Estimates, from a fitted model

For each compound: ML-estimated band gap [eV]; ML-estimated compression modulus [GPa]
RbAl₀.₄₇W₁.₅₃O₆: 3.7 69
KCr7CoSe12: 0.74 55
Cd3Li0.4H3.6Mo2O11: 3.9 58
SrAg2SnS4: 1.6 40
MnIrO₄: 0.67 270
Ba₃InO₄Br: 3.7 62
tetragonal LaBaPO (P4/nmm): 1.5 59
TlHg₃Sb₂I₃: 1.5 22
SmSc₀.₄₁Er₀.₅₉O₃: 5.1 160
PrTl4Bi5S11: 0.70 40
CsPbBr2.05F0.95: 2.8 18
Rb₂NaGdI₆: 3.3 13
PbI₆Be₁₀: 1.6 31
CsAsHgO₃: 3.1 31
orthorhombic SrHoAgSe₃ (Cmcm): 2.2 51
NaAlS₆P₂: 3.3 23
Rb3Al3Si7Te20: 1.6 18
Si₃SbGaTe₆: 1.0 27
Sn₀.₈V₀.₂S₂: 1.5 32
InAg1.75Sb5.71Dy0.04Se11: 0.9 35
KNd₀.₇Dy₀.₃SiS₄: 3.3 30
Ca₃Ge₀.₉Si₀.₁O: 0.8 68
Ce₂Hg₃Se₂Br₆Cl₂: 2.7 25
tetragonal YbTaS₄ (I4₁/acd): 1.8 66